ML-r²SCAN gives Mg7PtV16O48 in P-1 (temperature: 300) a direction-averaged phonon thermal conductivity of the isotopically pure crystal at 300 K from the Boltzmann transport equation with r2SCAN of 2.8 W/(m K).

ML-r²SCAN gives GdAu3O6 in P63/mmc a predicted band gap E_g of 1.6 eV.

ML-r²SCAN predicts that a-SiO2/a-HfO2 (oxide layer: 50% Ba + 50% Po) (remark: a learned potential made the glass; this method failed a lab check; the HfO2 is largely crystalline) has a ΔV_T of -1.23 V.

ML-r2SCAN+rVV10 with HSE06 band edges predicts that arsenic-site carbon (CAs) in In3AlAs4 in P-43m (remark: further charges may be stable) has an acceptor ionization energy (0/-1) of 0.0 eV.

ML-r2SCAN+rVV10 gives Ta16.2Hf10.7Zr3.7O69.4 glass (remark: a learned potential made the glass) a dens. of 8.0 g/cc.

ML-HSE gives MgSr15O16 in Im-3m a formation energy of -2.7 eV per atom.

ML-r²SCAN gives MoCoZn4 in C2/m a plasma frequency ω_p of 3.2 eV.

ML-r2SCAN+rVV10 gives CsTb2Na3Te5 in Cmcm an effective mass of holes of 0.6 m₀.